# Learned estimates of DFT results for materials that may not exist

* NiZrF6 (nickel zirconium fluoride) (space group Ama2): ML-DFT-r2SCAN conduction-band effective mass 21.0 mₑ
* AgOsCl6 (silver osmium chloride) (space group R-3): ML-DFT-r2SCAN conduction-band effective mass 3.0 mₑ
* C21H17N (space group P-1): ML-r2SCAN+rVV10 conduction-band effective mass 5.6 mₑ
* Bi4S4I3Br (space group Amm2): ML-r2SCAN+rVV10 conduction-band effective mass 0.35 mₑ
* Li2ReCl6 (space group R-3): ML-r2SCAN+rVV10 conduction-band effective mass 5.2 mₑ
* Sb2MgTiS6 (space group P-1): ML-r2SCAN+U conduction-band effective mass 1.30 mₑ
* PdS2O5 (space group Cmcm): ML-DFT-r2SCAN conduction-band effective mass 1.75 mₑ
* Y6TcO12 (yttrium technetium oxide) (space group R-3): ML-DFT-r2SCAN conduction-band effective mass 5.5 mₑ
* NaCa4Sb3O12 (space group C2/c): ML-DFT-r2SCAN conduction-band effective mass 0.46 mₑ
* CaHI (space group P4/nmm): ML-r2SCAN+rVV10 conduction-band effective mass 0.57 mₑ
* FrLi2BaCl5 (francium lithium barium chloride) (space group P4/mmm): ML-r2SCAN+rVV10 conduction-band effective mass 0.64 mₑ
* Tl2Sn3Br8 (thallium tin bromide) (space group C2/m): ML-r2SCAN+rVV10 conduction-band effective mass 0.56 mₑ
* Na3InO8 (sodium indium oxide) (space group P63mc): ML-r2SCAN+U conduction-band effective mass 3.5 mₑ
* LiClO2·H2O (space group P21/c): ML-r2SCAN+rVV10 conduction-band effective mass 3.6 mₑ
* cesium tetrachlorocobaltate (space group Pnma): ML-r2SCAN+U conduction-band effective mass 27.4 mₑ
* Sn2SiO4 (space group C2): ML-r2SCAN+rVV10 conduction-band effective mass 0.81 mₑ
* AlIn2Ga3S9 (aluminum indium gallium sulfide) (space group P-3m1): ML-r2SCAN+rVV10 conduction-band effective mass 0.261 mₑ
* Al4Ge3O12 (space group P21212): ML-r2SCAN, without spin-orbit coupling, over all directions conduction-band effective mass 0.40 mₑ
* Na4Ta3NbO12 (space group R3): ML-DFT-r2SCAN conduction-band effective mass 1.35 mₑ
* K5VO4F2 (space group Amm2): ML-r2SCAN+rVV10 conduction-band effective mass 3.8 mₑ
* Na4FeSe3 (space group Cc): ML-r2SCAN+U conduction-band effective mass 10.1 mₑ
* BaAl2SiO6 (space group C2/c): ML-DFT-r2SCAN conduction-band effective mass 0.47 mₑ
* Y6ScSbO13 (space group P21/c): ML-DFT-r2SCAN conduction-band effective mass 0.88 mₑ
* YTlTe2 (space group P2/m): ML-r2SCAN+rVV10 conduction-band effective mass 0.56 mₑ
* EuSc2O4 (europium scandium oxide) (space group Fd-3m): ML-DFT-r2SCAN conduction-band effective mass 0.88 mₑ
* RhPoCl (space group C2/m): ML-r2SCAN+rVV10 conduction-band effective mass 0.48 mₑ
* CsK2VSe4 (cesium potassium vanadium selenide) (space group P-3c1): ML-r2SCAN+rVV10 conduction-band effective mass 2.8 mₑ
* Sr5Eu8Ca4O21 (strontium europium calcium oxide) (space group I4/m): ML-DFT-r2SCAN conduction-band effective mass 21.8 mₑ
* K2ZnH2O (space group Pbca): ML-DFT-r2SCAN conduction-band effective mass 0.59 mₑ
* Ca2Ni2Ge3S10 (space group P1): ML-r2SCAN+rVV10 conduction-band effective mass 3.9 mₑ
* Cd2InNbO6 (cadmium indium niobium oxide) (space group P21/c): ML-DFT-r2SCAN conduction-band effective mass 0.37 mₑ
* Ti-Pd-Pt-Sn compound Ti2PdPtSn2 (space group Pm): ML-DFT-r2SCAN conduction-band effective mass 1.20 mₑ